Surrogate-model predictions

## RuGa2(001) with a Fe(110) overlayer
ML-estimated r2SCAN+rVV10 results
remark: this method failed a lab check: work of separation
work of separation: 4.17 J/m²

## Fm-3m Ag(111) on Im-3m Na(110)
ML-estimated r2SCAN+rVV10 results
work of separation: 1.16 J/m²

## HfS3(001) with a PrMg2(110) overlayer
ML-estimated r2SCAN+rVV10 results
remark: this method failed a lab check: work of separation
work of separation: 2.11 J/m²

## Sb2Te3(0001) with a PdAs2(111) overlayer
ML-estimated r2SCAN+rVV10 results
remark: this method failed a lab check: work of separation
work of separation: 0.86 J/m²